Machine-learning estimates, not calculations

compound & symmetry & system & theory & remark & result \\
\hline
HfSiO4 & I41/amd & nearest-neighbour pair of one Y atom in place of a host Si atom and a single Ag atom replacing Si & ML-predicted HSE06 & - & pair binding energy at total charge +1 0.63 eV \\
litharge-type SnO & - & interstitially diffusing Pt [0] & surrogate r2SCAN & - & hopping barrier for long-range diffusion 0.97 eV \\
MgO & Fm-3m & extra Na atom between lattice sites with C substituting for O as its nearest neighbour & ML-predicted HSE06 & - & neutral complex dissociation energy 3.88 eV \\
4H-SiC & P63mc & first-neighbour pair formed by the Al_C substitutional defect and the N interstitial & surrogate HSE06 & shallow levels aren't counted & position of the -1/-2 level above the VBM 2.7 eV \\
ferroelectric orthorhombic HfO2 & - & interstitial N in the first coordination shell of a single Mn atom replacing Hf & ML-estimated HSE06 & shallow levels aren't counted & depth of the +2/+1 level below the CBM 4.32 eV \\
bixbyite In2O3 & - & 1NN complex of interstitial O with the La-on-In substitution & ML-HSE06 & shallow levels aren't counted & +2/+1 ionization level above the VBM 0.67 eV \\
h-BN & - & 1NN complex of substitutional Mg on the B site with substitutional Y on the B site & ML-predicted HSE06 & - & Fermi-level-dependent binding energy at mid-gap 0.64 eV \\
β-Si3N4 & - & Be-on-Si substitution and the Zr_Si substitutional defect side by side & estimated HSE06 & shallow levels aren't counted & thermodynamic 0/-1 level above the valence band 0.87 eV \\